Q: What does ML-DFT-r2SCAN give for Sr10Si2Ni5Sn3O25 in P4mm?
A: The largest shear thickness coupling k2 is 1.4 %.

Q: What does ML-DFT-r2SCAN give for InTaSi2O8 in I-4m2?
A: The largest shear thickness coupling k2 is 1.4 %.